Estimates, from a fitted model

Columns: ML-estimated C33 [GPa]; ML-estimated volume modulus [GPa]; ML-estimated mean atomic volume [Å³]; ML-estimated Debye temperature θ_D [kelvins]; ML-estimated melting temperature [K]
Zn0.06SHg0.94 = 74 47.9 24 150 971
H$_{2}$Pd = 172 123 7.4 320 827
La0.02Ge0.98Se = 42.2 35.1 23 220 898
ZrSn3 = 156 81 23 260 1323
Na$_{3}$CrBr$_{6}$ = 29.5 17.8 28 170 794
CrNiO2 = 472 170 10.2 500 1989
Y$_{3}$SnB$_{2}$C$_{2}$ = 215 115 15.9 440 2024
TmIn$_{2}$ (P6$_{3}$/mmc, hexagonal) = 106 65 25 210 1405
LiCaIn$_{3}$N$_{4}$ = 195 115 13.7 410 1514
CrAsS4 = 37.9 25.5 21 270 936
Sn$_{0.85}$Al$_{0.15}$ = 87 52 26 200 518
Al0.95Sc0.05AsO4 = 89 34.8 13.8 390 1250
PdP = 219 136 15.5 300 1154
Ba$_{5}$Mn$_{3}$NO$_{18}$ = 89 53 15.3 270 1145
CuBrF = 27.3 22.7 18.4 190 699
BaFeO$_{2}$ = 119 89 16.1 340 1763
MgCO$_{2.25}$S$_{0.75}$ = 116 69 12.6 500 1056
KSc(SO$_{4}$)$_{2}$ = 43.1 29.6 14.1 380 1194
Ba$_{5}$As$_{3}$O$_{12}$F = 134 69 17.1 320 1841
F$_{2}$ = 11.0 4.01 15.2 160 78.0